Machine-learning estimates, not calculations

Zr5Al3C(10-10) [P63/mcm]/PbF2(110) [Fm-3m] / surrogate r²SCAN+rVV10 (remark: this method failed a lab check: work of separation) / interface separation energy 1.55 J m-2
C2/m Nb2Se(100) on C2/c GdNbO4(110) / surrogate r²SCAN+rVV10 (remark: this method failed a lab check: work of separation) / interface separation energy 1.15 J m-2
Bi2Ir2O7(110) [Fd-3m]/Cr(110) [Im-3m] / surrogate r²SCAN+rVV10 / interface separation energy 4.52 J m-2
Fm-3m Ag(100) on P-3m1 SrMg2As2(10-11) / surrogate r²SCAN+rVV10 (remark: this method failed a lab check: work of separation) / interface separation energy 1 J m-2
GaN(110) [F-43m]/Ag2GeS3(110) [Cmc21] / surrogate r²SCAN+rVV10 / interface separation energy 1.17 J m-2
Sr2NBr(10-14) [R-3m]/GaS(0001) [P63/mmc] / surrogate r²SCAN+rVV10 / interface separation energy 0.41 J m-2
Pm-3m BaSnO3(100) on P63/mmc CuScO2(11-22) / surrogate r²SCAN+rVV10 / interface separation energy 2.2 J m-2
Cu(110) [Fm-3m]/Ta2Si(101) [I4/mcm] / surrogate r²SCAN+rVV10 / interface separation energy 3.79 J m-2
La(001) on a Sc2Si2O7(110) substrate / surrogate r²SCAN+rVV10 (remark: this method failed a lab check: a work of adhesion's change between two substrates) / work of interfacial separation per unit area 1 J m-2
R-3m NaHoS2(10-14) on Cmc21 Ca3Ti2O7(100) / surrogate r²SCAN+rVV10 / interface separation energy 1.3 J m-2
CuTe(001) [Pmmn]/SrPd5(10-10) [P6/mmm] / surrogate r²SCAN+rVV10 / interface separation energy 1.64 J m-2
Sb(0001) on a ZrSi(111) substrate / surrogate r²SCAN+rVV10 (remark: this method has passed no lab check, and failed one on pairs that react) / work of interfacial separation per unit area 1.09 J m-2
TiC(100) [Fm-3m]/SrGa4(103) [I4/mmm] / surrogate r²SCAN+rVV10 / interface separation energy 1.5 J m-2
Fm-3m ThSe(100) on P-62m CaAgAs(10-10) / surrogate r²SCAN+rVV10 (remark: this method failed a lab check: work of separation) / interface separation energy 1.36 J m-2
Cu(111) on a Sr-terminated SrZrO3(010) substrate / surrogate r²SCAN+rVV10 (remark: this method failed a lab check: a work of adhesion's change between two substrates) / work of interfacial separation per unit area 1.17 J m-2
NaMgF3(010) [Pnma]/AgCl(100) [Fm-3m] / surrogate r²SCAN+rVV10 / interface separation energy 0.73 J m-2